Cs3O4 (space group I4/mmm), (100) surface
functional: ML-r²SCAN+rVV10
workfunction: 2.75 eV

B₂Mn₅SiSn₂ (space group P4/mbm)
functional: ML-DFT (r2SCAN)
formation energy from the elements: -0.07 eV atom⁻¹

F₆GaMnTl (space group P312)
functional: ML-r²SCAN+U
remark: without LO-TO splitting
highest phonon wavenumber at q = 0 (without LO–TO splitting): 503 cm⁻¹

RbHoSe₂(101̄1) (R3̄m) on a Bi₂MoO₆(120) (Pca2₁) substrate
functional: ML-r²SCAN+rVV10 with HSE06 band edges
remark: 4f levels left out
valence band offset ΔEv (positive if lower in Bi₂MoO₆): 1.96 eV